Formula; Theory; Remark; Work of separation per unit area [J m⁻²]
NbP(001)/ZnF2(100); ML-r2SCAN+rVV10; this method failed a lab check; 2.5
InAs(110)/MoSe2(0001); ML-r2SCAN+rVV10; this method failed a lab check; 0.3
ScAl3(100)/MgCN2(01-12); ML-r2SCAN+rVV10; this method failed a lab check; 0.6
CuAl(001)/CaO(100); ML-r2SCAN+rVV10; this method failed a lab check; 1.2
P63mc BeO(10-10) on P-3m1 CaMg2Sb2(0001); ML-r2SCAN+rVV10; this method failed a lab check; 0.7
BaNb7O9(001)/IrSb3(110); ML-r2SCAN+rVV10; this method failed a lab check; 1.1
TiAlN2(001) [rock salt (100)]/LiZnP(110); ML-r2SCAN+rVV10; this method failed a lab check; 1.2
Li2O(111)/triclinic HfZrO4(101) [baddeleyite (-101)]; ML-r2SCAN+rVV10; this method failed a lab check; 1.4
Mn3Ga(001)/RbTmS2(0001), fit 3; ML-r2SCAN+rVV10; this method failed a lab check; 0.3
Pnnm In4Se3(010) on I-42d AgGaSe2(101); ML-r2SCAN+rVV10; this method failed a lab check; 0.4
Pm-3m Ti3AlN(100) on I-42m Cu2CdGeTe4(001); ML-r2SCAN+rVV10; this method failed a lab check; 1.9
Im-3m Mo(110) on Cc BiScO3(010); ML-r2SCAN+rVV10; this method failed a lab check; 2.7
Ir(110)/CdZnTe2(001) [zincblende (100)]; ML-r2SCAN+rVV10; this method failed a lab check; 2.3
CuAl(001)/V3Si(111); ML-r2SCAN+rVV10; this method failed a lab check; 4.2
SrSe(100)/tetragonal ZrO2(100), fit 4; ML-r2SCAN+rVV10; this method failed a lab check; 0.8
MgAl2O4(100)/Mg3NF3(100); ML-r2SCAN+rVV10; this method failed a lab check; 1.7
MgB7(010)/Ag2O(110); ML-r2SCAN+rVV10; this method failed a lab check; 3.8
BaGeF6(11-20)/Sc2O2S(0001); ML-r2SCAN+rVV10; this method failed a lab check; 0.4
RuB2(100)/Ba2BeAs2(110) (Ibam), fit 2; ML-r2SCAN+rVV10; this method failed a lab check; 1.2
tetragonal BaTiO3(100)/BaZnF4(110); ML-r2SCAN+rVV10; this method failed a lab check; 1.5
F-43m LiZnP(110) on P3121 BeF2(10-11); ML-r2SCAN+rVV10; this method failed a lab check; 0.7
CaSe(100)/Cs2S3(110); ML-r2SCAN+rVV10; this method failed a lab check; 0.3
LaCu2(10-11)/Ge(110), fit 2; ML-r2SCAN+rVV10; this method failed a lab check; 2.3
cubic SrZrO3(100)/BaHBr(001); ML-r2SCAN+rVV10; this method failed a lab check; 0.5